{"formula": "Co2IrGe3", "sg": "P4/mmm", "xc": "ML-DFT (r2SCAN)", "density [g/cm³]": 11.0}
{"formula": "CsYF4", "sg": "Pmmn", "xc": "ML-DFT (r2SCAN)", "density [g/cm³]": 4.24}
{"formula": "magnesium silicon arsenide (MgSiAs2)", "sg": "Pna21", "xc": "ML-DFT (r2SCAN)", "density [g/cm³]": 3.54}
{"formula": "La3I4Sn2Ge2", "sg": "Immm", "xc": "ML-DFT (r2SCAN)", "density [g/cm³]": 5.55}
{"formula": "CuCo6O15", "sg": "P1", "xc": "ML-DFT (r2SCAN)", "density [g/cm³]": 5.03}
{"formula": "In4W6N9", "sg": "R3m", "xc": "ML-DFT (r2SCAN)", "density [g/cm³]": 11.9}
{"formula": "Hg3Zn7Si10As20", "sg": "C2", "xc": "ML-DFT (r2SCAN)", "density [g/cm³]": 5.34}
{"formula": "Sc2AlMoO6", "sg": "P-1", "xc": "ML-r2SCAN+U", "density [g/cm³]": 4.78}
{"formula": "Sc2SbTe5", "sg": "P3m1", "xc": "ML-r2SCAN+rVV10", "density [g/cm³]": 5.63}
{"formula": "MnGa14SiP16", "sg": "Cm", "xc": "ML-DFT (r2SCAN)", "density [g/cm³]": 3.99}
{"formula": "Zr2Rh6H", "sg": "Fm-3m", "xc": "ML-DFT-PBEsol", "density [g/cm³]": 11.0}
{"formula": "Pu3U3Mn9Cu3O32", "sg": "Cmmm", "xc": "ML-r2SCAN+U+rVV10", "density [g/cm³]": 7.55}